Q: What does ML-r²SCAN give for SrLuCuSe3 (Cmcm)?
A: The static dielectric constant is 15.1.

Task: estimate the ML-r²SCAN result for Ba4ScO3F5 (R-3c).
Answer: static dielectric constant 13.5

Task: estimate the ML-r2SCAN and r2SCAN+rVV10 result for SrSbSe<sub>2</sub>F (Pca2<sub>1</sub>, No. 29).
Answer: static dielectric constant 35.0

Q: What does ML-r²SCAN give for niobyl phosphate (NbO(PO<sub>4</sub>)) (Pna2<sub>1</sub>, No. 33)?
A: The static dielectric constant is 18.0.

Q: What does ML-r²SCAN give for Sr<sub>2</sub>Ga<sub>2</sub>O<sub>5</sub> (Ima2, No. 46)?
A: The static dielectric constant is 14.2.

Q: What does ML-HSEsol give for Ba<sub>2</sub>CaAl<sub>2</sub>P<sub>4</sub> (C2/m, No. 12)?
A: The static dielectric constant is 15.8.

Q: What does ML-r2SCAN+rVV10 give for Li<sub>2</sub>LaAg<sub>3</sub>Sb<sub>2</sub>S<sub>7</sub> (R3, No. 146)?
A: The static dielectric constant is 16.2.

Q: What does ML-r2SCAN and r2SCAN+rVV10 give for KH<sub>6</sub>TeO<sub>6</sub>F (R3, No. 146)?
A: The static dielectric constant is 5.99.